Estimates, from a fitted model

ML-estimated low-frequency dielectric constant:
RbYMoCrO8 | 8.9
AgSbSi2Te7 | 28.5
Sr5SmNbAs6O24 | 10.6
BaHf0.27Ti0.73O3 | 130
strontium bromoiodide | 8.9
Ba5Y8Be4O21 | 18.4
monoclinic Y0.05Bi0.95SbO4 (C2/c, No. 15) | 20.2
CdMnFeO4 | 13.5
monoclinic BeFeGeO4(OH) (P21/c, No. 14) | 10.4
ZnGd2O4 | 14.4
monoclinic Ba2Ge2PdO8 (C2/m, No. 12) | 9.7
Dy2Ir2S7 | 15.3
BaBi2O4 (P4/ncc) | 22.5
HoInO3 | 12.3
K3Er(PO4)2 | 8.9
EuTiNbO6 | 33.8
BiTaS4 | 48.7
SmSc6Ti6BO24 | 37.5
Sr3Cl2ZnO9 | 9.2
barium gadolinium tantalum oxide | 38.5
monoclinic SmTaSe4 (C2/c, No. 15) | 21.2
trigonal CuSiTeO6 (P312, No. 149) | 8.9
Li8Be5Bi6O18 | 19.2
TbSnTaO6 | 20.0
Ce2Ti2Nb2WO15 | 41.4
SrCeHgS4 | 14.8
AgCO | 8.0
CaMoCl6 | 5.7
SrZr0.72Hf0.28O3 | 33.7
NiSn(GeO3)3 | 10.5
FeAu3O6 | 11.5
Sr0.14Pb0.86F2 | 27.7